Surrogate-model predictions

MoB(001) [I41/amd]/AlP(100) [F-43m] interface / surrogate r2SCAN+rVV10 (remark: this method failed a lab check: work of separation) / interface separation energy: 2.5 J/m^2
Sr2Nb5O9(001) [P4/mmm]/PtAl(110) [P213] interface / surrogate r2SCAN+rVV10 / interface separation energy: 1.96 J/m^2
Li3P(10-10) [P63/mmc]/Bi2Se3(0001) [R-3m] interface / surrogate r2SCAN+rVV10 / interface separation energy: 0.38 J/m^2
Ti(10-10) [P63/mmc]/AgGaS2(101) [I-42d] interface / surrogate r2SCAN+rVV10 (remark: this method failed a lab check: work of separation) / interface separation energy: 3.38 J/m^2
P63mc BeO(11-20) on R-3m Ca2AsI(10-14) / surrogate r2SCAN+rVV10 / interface separation energy: 0.46 J/m^2
P63/mmc Hf3Al3C5(0001) on R-3m Sr3V2O8(0001) / surrogate r2SCAN+rVV10 (remark: this method failed a lab check: work of separation) / interface separation energy: 1.76 J/m^2
Ru5Si3(110) [Pbam]/Mg2Ge(111) [Fm-3m] interface / surrogate r2SCAN+rVV10 (remark: this method failed a lab check: work of separation) / interface separation energy: 2.52 J/m^2
MgH2(100) [P42/mnm]/CuInSe2(101) [I-42d] interface / surrogate r2SCAN+rVV10 / interface separation energy: 0.65 J/m^2
YZn(100) [Pm-3m]/ScAlN2(110) [Pmc21] [wurtzite (10-10)] interface / surrogate r2SCAN+rVV10 (remark: this method failed a lab check: work of separation) / interface separation energy: 1.87 J/m^2
Cr3Si(111) [Pm-3n]/W(100) [Im-3m] interface / surrogate r2SCAN+rVV10 / interface separation energy: 6.12 J/m^2
Nb(110) [Im-3m]/Co2Al9(101) [P21/c] interface / surrogate r2SCAN+rVV10 / interface separation energy: 3.95 J/m^2
ScB2(10-11) [P6/mmm]/TiSi(110) [Pnma] interface / surrogate r2SCAN+rVV10 / interface separation energy: 2.56 J/m^2
P6/mmm YGa2(0001) on Pm-3m PrHg(111) / surrogate r2SCAN+rVV10 / interface separation energy: 2.18 J/m^2
NiTe2(0001) [P-3m1]/AlAs(111)B [F-43m] interface / surrogate r2SCAN+rVV10 (remark: this method failed a lab check: work of separation) / interface separation energy: 0.79 J/m^2
Ta2C(0001) [P-3m1]/LiPd(10-11) [P-6m2] interface / surrogate r2SCAN+rVV10 / interface separation energy: 3.41 J/m^2
ZnGa2O4(110) [Fd-3m]/GdAlO3(100) [Pnma] interface / surrogate r2SCAN+rVV10 / interface separation energy: 1.82 J/m^2